Estimated by a model fitted to DFT

| Compound | Case | Method | Binding energy (positive if they attract) (Fermi level at the conduction band's bottom) [eV] |
|---|---|---|---|
| monoclinic HfO2 | nearest-neighbor pair of a K interstitial and a missing O atom | surrogate HSE06 | 1.29 |